Machine-learning estimates, not calculations

| Crystal | Method | Remark | Work of separation [J/m²] |
|---|---|---|---|
| orthorhombic BaAg₂(011) on a SnSe(100) (Pnma) substrate | ML-estimated r2SCAN+rVV10 | this method failed a lab check: work of separation | 0.87 |
| bcc Cr(100) on a cubic Si(111) substrate | ML-estimated r2SCAN+rVV10 | this method failed a lab check: work of separation | 3.06 |
| α-Ga(100) on a TiAl3-type NbGa₃(001) substrate | ML-estimated r2SCAN+rVV10 | - | 2.3 |
| orthorhombic Cu₃Ge(001) on a cubic ThO₂(110) substrate | ML-estimated r2SCAN+rVV10 | this method failed a lab check: work of separation | 0.82 |
| P63mc MgTe(11-20) on Cmc21 Cs2S3(010) | ML-estimated r2SCAN+rVV10 | - | 0.41 |
| Ru(0001) on LaScO3(001) (orthorhombic perovskite structure) | ML-estimated r2SCAN+rVV10 | this method failed a lab check: a work of adhesion's change between two substrates | 1.76 |
| NaCl-type TbAs(100) on a cubic InP(110) substrate | ML-estimated r2SCAN+rVV10 | this method failed a lab check: work of separation | 0.87 |
| Pm-3m SrMg(110) on P6222 TaGe2(0001) | ML-estimated r2SCAN+rVV10 | - | 1.89 |
| orthorhombic KO(111) on an orthorhombic SrCaGe(001) substrate | ML-estimated r2SCAN+rVV10 | - | 0.93 |
| P42/mnm CrO2(100) on Fm-3m ScN(100) | ML-estimated r2SCAN+rVV10 | this method failed a lab check: work of separation | 2.07 |
| Cmcm CaPtO3(001) on P63/mmc Sc2O2S(0001) | ML-estimated r2SCAN+rVV10 | - | 1.06 |
| hexagonal Pd₂Ge(101̄0) on a tetragonal Sn(100) substrate | ML-estimated r2SCAN+rVV10 | - | 2.05 |
| oP₁₀-CrB₄(001) on a cubic Ir(110) substrate | ML-estimated r2SCAN+rVV10 | - | 4.87 |
| P63/mmc PtSb(10-11) on P4/nmm AgLaOS(001) | ML-estimated r2SCAN+rVV10 | this method failed a lab check: work of separation | 1.58 |
| Zn(0001) on Ta3N5(110) (pseudobrookite structure) | ML-estimated r2SCAN+rVV10 | this method failed its lab check | 0.88 |
| cubic ScN(100) on an orthorhombic BaAu₂P₄(001) substrate | ML-estimated r2SCAN+rVV10 | - | 1 |